Task: estimate the ML model of a dielectric-dependent hybrid + spin-orbit coupling result for the interface of LaScO3 with LaLuO3, strained to LaScO3 (001) (remark: this method failed a lab check).
Answer: VBO (LaScO3 relative to LaLuO3) -0.38 eV

Q: What does ML-HSE06 give for CrTiTaO6 (Pc) (remark: without LO-TO splitting)?
A: The highest optical phonon frequency at Γ is 858 1/cm.

Task: estimate the ML-r²SCAN result for Os2NiSi (Fm-3m, cubic).
Answer: K0 312 GPa

Task: estimate the ML-r2SCAN+rVV10 result for non-crystalline (TeO2)0.76(Ta2O5)0.17(TiO2)0.07 (remark: a learned potential made the glass).
Answer: Young's modulus 60 GPa

Task: estimate the ML-r2SCAN+rVV10 result for SrCa8As6 (R-3, rhombohedral).
Answer: hole effective mass mh* 0.63 mₑ

Q: What does ML-r2SCAN+rVV10 with HSE06 band edges give for 1L PtS2 in contact with Au (110) (remark: this method failed a lab check)?
A: The electron barrier height is 0.84 eV.

Q: What does ML-r2SCAN+rVV10 give for Tl2CdTiTe4 (I-42m, tetragonal)?
A: The K0 is 26.9 GPa.

Task: estimate the ML-r2SCAN+rVV10 with HSE06 band edges result for the interface between Re (0001) and wurtzite-structured ZnO (10−10).
Answer: electron barrier height 0.03 eV

Q: What does ML-r2SCAN+rVV10 give for AgSbCl3F6 (C2/m) (remark: without LO-TO splitting)?
A: The highest optical phonon frequency at Γ is 686 1/cm.

Q: What does ML-r2SCAN+rVV10 give for non-crystalline Ga17Sb5Te78 (at.%) (remark: a learned potential made the glass)?
A: The per-atom formation energy is -0.07 eV/atom.

Q: What does ML-HSE06 give for In replacing Cd (InCd) in CdZnO2 (I-42d, tetragonal) (remark: further charges may be stable)?
A: The (+/0) level relative to the valence band maximum is 1.47 eV.

Task: estimate the ML-HSE06 result for DyIn2Ga6Sb9 (Amm2) (remark: 4f levels left out).
Answer: estimated E_gap 0.37 eV

Q: What does ML-r²SCAN give for Se at infinite dilution in iron (Fm-3m, cubic)?
A: The solution energy E_sol (elemental solute reference) is 0.97 eV.

Task: estimate the ML-r2SCAN+rVV10 result for Mg11Zn2AgSb9 (Cmc21, orthorhombic).
Answer: K0 47.6 GPa

Task: estimate the ML model of the study of adsorption in HSE06 (starting from r2SCAN's structures) result for the (31-2) face of Ca8Mg2Pd (C2/m, monoclinic).
Answer: H adsorption energy (HSE06) -0.79 eV

Q: What does ML-r2SCAN+rVV10 give for Zr2Si (001) on a Ba4Ta2O9 (10-12) substrate (remark: this method failed a lab check)?
A: The ideal work of separation is 1.32 J/m².